Surrogate-model predictions

Crystal; Case; Theory; Result
zinc-blende BAs; interstitial lithium beside arsenic replacing a boron atom; estimated HSE06; Fermi-level-dependent binding energy at mid-gap 0.07 eV
tetragonal ZrO2; B(Zr) diffusing via V(Zr) with charge -5; ML-estimated r2SCAN; diffusion barrier 2.37 eV